Update: Rh<sub>18.81</sub>Ta<sub>4.19</sub>B<sub>6</sub> (Fm-3m, No. 225) ML-estimated Young's modulus is 275 GPa.
C2 N3 Ta3 Ti2 is characterized by a room-temperature ML-estimated Young modulus of 417 GPa.